Crystal	Symmetry	Theory	Remark	Result
Li2Sn2S3	C2/c	ML-r2SCAN+rVV10	without LO-TO splitting	top optical phonon 391 cm⁻¹
ZrZn4Ir	C2	ML-r²SCAN	-	energy of formation -0.4 eV per atom
PbGe	P63/mmc	ML-LDA	-	bulk modulus 56 GPa
junction between In0.4375Al0.5625As0.375Sb0.625 and In0.0625Ga0.9375Sb on InP(001)	-	ML-HSE06 with spin–orbit coupling	this method failed a lab check	electron barrier from the first layer into the second -0.1 eV